Machine-learning estimates for possibly hypothetical materials (not simulated directly).

We ran ML-r2SCAN on a LaC2 contact to 4H-SiC(000-1) and found that its interface energy is 1.8 J/m².
We ran ML-r2SCAN on amorphous Ta89Sc9Si2 oxide (remark: a learned potential made the glass) and found that its static dielectric constant is 18.
When the Mn–Bi antisite pair in CsMgMnBi2 (I-4m2) (charge: 0) is calculated with ML-r2SCAN+rVV10, the energy to exchange two nearby atoms is 2.4 eV.
We ran an ML model of the bands' velocities (r2SCAN, with PBEsol's spin-orbit correction) on As2Sb (P63/mmc) and found that its plasma energy in r2SCAN is 3.6 eV.
When V_Si migration in elemental silicon (Si) (Fd-3m) (path: the easiest) is calculated with ML-r2SCAN on a learned potential's paths, the migration barrier is 0.4 eV.
When C24H12I4N2 (P-1) is calculated with ML-r2SCAN+rVV10, the estimated band gap is 1.4 eV.
We ran ML-r2SCAN+rVV10 with HSE06 band edges on monolayer MoSe2 on Fe(110) (remark: this method failed a lab check) and found that its electron barrier is 0.8 eV.
We ran ML-HSE06+SOC on the In0.5Ga0.5As0.9375P0.0625/Al0.5625Ga0.4375As0.9375P0.0625 heterojunction on a (001) InP substrate (remark: this method failed a lab check) and found that its electron barrier from the first layer into the second is 0.7 eV.
When C2/m NiPS3(001) on Fm-3m RbCl(100) is calculated with ML-r2SCAN+rVV10 with HSE06 band edges, the valence offset (film less substrate) is 0.4 eV.
We ran ML-RPBE on Pd2MnZn(110) surface (Fm-3m) and found that its adsorption energy of O by RPBE is 0.3 eV.
We ran an ML model of a dielectric-dependent hybrid+SOC on KTaO3/BaSnO3 on SrTiO3(001) (remark: this method failed a lab check) and found that its electron barrier from the first layer into the second is -0.3 eV.
When Ba3Au2Zn4(100) surface (C2/m) is calculated with ML-r2SCAN, the work function is 2.6 eV.
When the V–Li antisite pair in LiUVO6 (P2_1/c) (charge: 0) is calculated with ML-r2SCAN+rVV10, the energy to exchange two nearby atoms is 2.7 eV.
When the point defect Cs_i in ordered Cs0.5Rb0.5AcTe2 (P6_3/mmc) is calculated with ML-HSE06 (remark: further charges may be stable), the transition level above valence band (+1/0) is 2.4 eV.
When CsAg2AsSe3S (Ama2) (T = 300 K) is calculated with ML-r2SCAN, the isotopically pure lattice thermal conductivity is 0.30 W/(m K).
When a-Ga–Ge–Se–S (16 at.% Ga, 20 at.% Ge, 19 at.% Se and 45 at.% S) is calculated with ML-HSE06 (remark: a learned potential made the glass), the estimated gap without tail states is 2.6 eV.
We ran ML-r2SCAN+rVV10 on lanthanum lutetium oxide (LaLuO3) (Pnma) and found that its bulk modulus is 161 GPa.
When SiAs2 (Pnnm) is calculated with ML-r2SCAN, the mean electron mass is 0.3 m_e.
When Mg2SrSn2O7 (I4/mmm) is calculated with ML-r2SCAN, the static permittivity is 24.
We ran ML-r2SCAN on a-Si–As–Te–Se (13 at.% Si, 6 at.% As, 31 at.% Te and 50 at.% Se) (remark: a learned potential made the glass) and found that its static dielectric constant is 13.
We ran ML-r2SCAN on amorphous hafnium yttrium oxide (Y/(Hf+Y) = 0.17) (remark: a learned potential made the glass) and found that its static dielectric constant is 19.
When RuAsS (P2_1/c) is calculated with ML-HSE06, the estimated band gap is 1.5 eV.
When Ti3V2F2 (R-3m) is calculated with ML-r2SCAN, the estimated band gap is 0.0 eV.
We ran ML-HSE06 on C3H12NNaO8P2 (P-1) and found that its estimated band gap is 7.0 eV.